Task: estimate the ML-r²SCAN+rVV10 with HSE06 band edges result for ML GeS contacted by NbC(100) (remark: this method failed a lab check).
Answer: electron Schottky barrier 0.56 eV